Estimates for ideal, clean interfaces

Crystal, Functional, Remark, Work of separation [J/m²]
MoB₂(10-14)/Pr₂O₂S(01-11), ML-predicted r2SCAN+rVV10, this method failed a lab check: work of separation, 1.31
CoSn₂(101)/BaSnO₃(100), ML-predicted r2SCAN+rVV10, this method failed a lab check: work of separation, 1.2
TmOI(001)/BaSiN₂(010), ML-predicted r2SCAN+rVV10, -, 0.42
Ni(111)/tetragonal PbTiO₃(210), ML-predicted r2SCAN+rVV10, this method failed a lab check: work of separation, 1.62